Estimates, from a fitted model

C2LaCo | ML-estimated Debye temperature θ_D | 502 K
Re: ML-estimated Debye temperature θ_D of Pr2Al3Mo4C3
It's 399 kelvins.
yeah Al0.9898Ga0.0202Co0.495Ni0.495 has an ML-estimated Debye temperature of 570 kelvin
Typical value at room temperature, ML-estimated Debye temperature θ_D of Zr0.13Al0.87: 480 K